crystal & functional & remark & work of separation [J/m²] \\
\hline
CoPt (101)/Cu (111) interface, fit 4 & ML-r²SCAN+rVV10 & this method failed a lab check & 3.74 \\
BaCu$_{2}$S$_{2}$ (100)/tetragonal BaTiO$_{3}$ (110) interface & ML-r²SCAN+rVV10 & this method failed a lab check & 1.12 \\
Ti$_{5}$Te$_{4}$ (100)/InGaAs$_{2}$ (112) [zincblende (110)] interface & ML-r²SCAN+rVV10 & this method failed a lab check & 0.36 \\
Fm-3m RbI(100) on Fm-3m MgO(100) & ML-r²SCAN+rVV10 & this method failed a lab check & 0.25 \\
Mo (110)/Y$_{3}$GaO$_{6}$ (110) interface & ML-r²SCAN+rVV10 & this method failed a lab check & 1.54 \\
Fm-3m MgS(100) on Imma MgB7(010) & ML-r²SCAN+rVV10 & this method failed a lab check & 1.07 \\
Pm-3m YZn(110) on Fm-3m SrO(100) & ML-r²SCAN+rVV10 & this method failed a lab check & 0.98 \\
V$_{3}$S (110)/Rh$_{2}$P (100) interface, fit 3 & ML-r²SCAN+rVV10 & this method failed a lab check & 4.43 \\
Mg$_{2}$Sn (110)/Ba$_{2}$TiO$_{4}$ (10-1) interface & ML-r²SCAN+rVV10 & this method failed a lab check & 1.15 \\
ε-GaSe (0001)/V$_{2}$B$_{3}$ (111) interface & ML-r²SCAN+rVV10 & this method failed a lab check & 0.54 \\
Pnma LaCrO3 (001)/Fm-3m Cu (100) & ML-r²SCAN+rVV10 & this method failed a lab check & 1.61 \\
I-42d CuGaS2(103) on P3221 SiO2(01-11) & ML-r²SCAN+rVV10 & this method failed a lab check & 1.45 \\
Fd-3m Si (111)/I222 Ag2BaSnSe4 (100) & ML-r²SCAN+rVV10 & this method failed a lab check & 1.48 \\
C2/m Ta2Te3(20-1) on P42/mnm Ti2N(110) & ML-r²SCAN+rVV10 & this method failed a lab check & 2.22 \\
Fm-3m NaCl(110) on F-43m ZnS(110) & ML-r²SCAN+rVV10 & this method failed a lab check & 0.58 \\
P-6m2 GaSe(0001) on Imma Ca3GeO(110) & ML-r²SCAN+rVV10 & this method failed a lab check & 0.58 \\